Machine-learning estimates, not calculations

At the surrogate r²SCAN+rVV10 level, cubic TlBr(110) on orthorhombic Sb2Se3(101) shows a work of separation of 0.26 J/m².

At the surrogate r²SCAN+rVV10 level, Os(0001) on B-ended MgB2(0001) (remark: this method has passed no lab check, and failed one on pairs that react) shows a work of separation of 5.56 J/m².

According to surrogate r²SCAN+rVV10, Pnma Nb2C(100) on P63/mmc Nd(0001) has a work of separation of 3.03 J/m².

At the surrogate r²SCAN+rVV10 level, I4/m Ga2Te5(101) on R-3m Sr2NI(10-11) shows a work of separation of 0.56 J/m².